Surrogate-model predictions

Crystal & Space group & Case & Method & Result \\
\hline
C & Fd-3m & interstitial Re atoms in charge state 0, diamond-cubic & ML-predicted r2SCAN & kinetic barrier to long-range diffusion 3.13 eV \\
SrTiO3 & - & vacancy-assisted F on O sites (with V_O) with charge +3, tetragonal & estimated HSE06 & energy barrier for diffusion (excluding formation) 0.58 eV \\
GeO2 & P3121 & interstitial As atoms carrying total charge +1, α-quartz & estimated r2SCAN & rate-limiting migration barrier 0.98 eV \\
ZnSe & - & C_i, q = +2, zinc-blende & ML-HSE06 & rate-limiting migration barrier 1.13 eV \\
ZnO & P63mc & La_Zn + V_Zn complex with charge -1, wurtzite & estimated r2SCAN & energy barrier for diffusion (excluding formation) 1.57 eV \\
Si & Fd-3m & Ru(Si) diffusing via V(Si) carrying total charge +2, diamond-cubic & estimated r2SCAN & migration energy 1.94 eV \\
BAs & F-43m & vanadium migration by the interstitial mechanism, zinc-blende, charge +1 & ML-predicted r²SCAN & migration barrier 2.35 eV \\
InP & - & Al in interstitial configuration, q = +1, zinc-blende & ML-predicted r2SCAN & migration barrier 1.2 eV \\